Surrogate-model predictions

Task: estimate the surrogate HSE06 result for Ge on Zn's site next to Si on Zn's site in wurtzite ZnO in P63mc.
Answer: binding energy of the complex for n-type limit, EF = Ec (energy cost of separating the pair) 0.06 eV

Q: What does ML-HSE06 give for a defect pair of I substituting for Te and C at an interstitial site in zinc-blende cadmium(II) telluride in F-43m, no. 216?
A: The binding energy of the complex for neutral pair from neutral constituents (energy cost of separating the pair) is 0.32 eV.

Task: estimate the surrogate HSE06 result for a defect pair of In substituting for Ga and O substituting for P in zinc-blende gallium monophosphide.
Answer: binding energy of the complex for neutral pair from neutral constituents (energy cost of separating the pair) 0.45 eV

Q: What does surrogate HSE06 give for a defect pair of Ge substituting for Si and Ge substituting for Si in 3C-carborundum?
A: The binding energy of the complex for (Ge_Si-Ge_Si)[0] from Ge_Si[0] + Ge_Si[0] (energy cost of separating the pair) is -0.06 eV.

Q: What does estimated HSE06 give for a defect pair of Li substituting for Hf and Sn substituting for Hf in monoclinic hafnium(IV) oxide in P21/c, no. 14?
A: The binding energy of the complex for (Li_Hf-Sn_Hf)[+] from Li_Hf[+] + Sn_Hf[0] (energy cost of separating the pair) is 0.2 eV.

Q: What does ML-HSE06 give for a defect pair of Si substituting for O and Y substituting for Zr in monoclinic zirconium(IV) oxide?
A: The binding energy of the complex for (Si_O-Y_Zr)[3+] from Si_O[4+] + Y_Zr[−] (energy cost of separating the pair) is 1.19 eV.

Task: estimate the ML-predicted HSE06 result for a defect pair of Ag substituting for Ga and F at an interstitial site in wurtzite gallium mononitride.
Answer: binding energy of the complex for EF = Ev + Eg/2 (energy cost of separating the pair) 0.22 eV

Q: What does ML-estimated HSE06 give for Nb on W's site next to Ti on W's site in 2H-WSe2 in P63/mmc?
A: The binding energy of the complex for (Nb_W-Ti_W)[2−] from Nb_W[−] + Ti_W[−] (energy cost of separating the pair) is -0.53 eV.